Machine-learning estimates, not calculations

- neodymium monoselenide (100) on top of NbIr₃(110): ML-r²SCAN+rVV10 separation work 2.96 J m-2
- I4/mmm HfH2(101) on P-3m1 Ho2O2Se(0001): ML-r²SCAN+rVV10 (remark: this method failed a lab check: work of separation) separation work 1.42 J m-2
- molybdenum monocarbide (101̄1) on top of copper(I) bromide (110): ML-r²SCAN+rVV10 (remark: this method failed a lab check: work of separation) separation work 1.81 J m-2
- titanium monosilicide (110) on top of strontium peroxide (001): ML-r²SCAN+rVV10 (remark: this method failed a lab check: work of separation) separation work 3.63 J m-2
- Fd-3m Ti2C(110) on R-3m B6P(10-11): ML-r²SCAN+rVV10 (remark: this method failed a lab check: work of separation) separation work 4.34 J m-2
- LaZn₅(101̄0) on top of RbSmS₂(0001): ML-r²SCAN+rVV10 (remark: this method failed a lab check: work of separation) separation work 0.37 J m-2
- monoclinic HZO(001) [ferroelectric hafnia (100)] on top of lithium zinc nitride (110): ML-r²SCAN+rVV10 separation work 1.26 J m-2
- niobium arsenide (101) on top of rhombohedral germanium telluride (112̄0): ML-r²SCAN+rVV10 (remark: this method failed a lab check: work of separation) separation work 1.42 J m-2
- platinum silicide (100) on top of Mo₃Ga(111): ML-r²SCAN+rVV10 separation work 4.53 J m-2
- Fm-3m Al(100) on Fd-3m YNi2(100): ML-r²SCAN+rVV10 separation work 3.57 J m-2
- YMg(100) on top of neodymium oxide (0001): ML-r²SCAN+rVV10 (remark: this method failed a lab check: work of separation) separation work 1.53 J m-2
- CoGa₃(001) on top of lead chloride (100): ML-r²SCAN+rVV10 (remark: this method failed a lab check: work of separation) separation work 0.85 J m-2
- lutetium phosphate (110) on top of Rb₂HgO₂(001): ML-r²SCAN+rVV10 separation work 0.28 J m-2
- yttrium diboride (112̄0) on top of tin sesquisulfide (001): ML-r²SCAN+rVV10 (remark: this method failed a lab check: work of separation) separation work 1.83 J m-2
- tetragonal hafnium oxide (001) on top of CuBS₂(101): ML-r²SCAN+rVV10 separation work 0.8 J m-2
- ruthenium(0001)/osmium diboride (210) interface: ML-r²SCAN+rVV10 (remark: this method has passed no lab check, and failed one on pairs that react) ideal work of separation (W_sep) 4.26 J m-2
- cobalt(0001)/N-terminated ε-TaN-structured tantalum nitride (112̄1) interface: ML-r²SCAN+rVV10 (remark: this method has passed no lab check, and failed one on pairs that react) ideal work of separation (W_sep) 3.37 J m-2
- hafnium germanate (001) on top of cubic zirconia(110): ML-r²SCAN+rVV10 separation work 2.65 J m-2
- vanadium monoboride (010) on top of ditantalum boride (211): ML-r²SCAN+rVV10 separation work 5.59 J m-2
- Zr₅Al₃C(101̄0) on top of scandium fluoride (100): ML-r²SCAN+rVV10 (remark: this method failed a lab check: work of separation) separation work 0.85 J m-2
- Mo₂GaC(101̄0) on top of LaRh(010): ML-r²SCAN+rVV10 separation work 1.82 J m-2
- SrAg₅(0001) on top of uranyl fluoride (0001): ML-r²SCAN+rVV10 (remark: this method failed a lab check: work of separation) separation work 1.2 J m-2
- ruthenium(0001)/lithium carbonate (001) interface: ML-r²SCAN+rVV10 (remark: this method failed a lab check: a work of adhesion's change between two substrates) ideal work of separation (W_sep) 0.46 J m-2
- vanadium nitride (100) on top of tin dioxide (101): ML-r²SCAN+rVV10 (remark: this method failed a lab check: work of separation) separation work 2 J m-2